Neural-network predictions for possibly hypothetical materials (not simulated directly).

When Cd6 Ge1 Te8 (P-42_1m) is calculated with ML-r2SCAN, the shear modulus is 12.8 GPa.

When TaAlSb (P4/nmm) is calculated with ML-PBEsol, the shear modulus is 81 GPa.